{"compound": "Zn4TeSe3", "space_group": "P-43m, No. 215", "system": "neutral missing Se atom (v_Se), Se-rich", "method": "ML-r2SCAN+rVV10", "formation energy [eV]": 3.88}
{"compound": "Ir2In5", "space_group": "C2/c, No. 15", "system": "neutral missing Ir atom (v_Ir), Ir-rich", "method": "ML-DFT-r2SCAN", "formation energy [eV]": 0.83}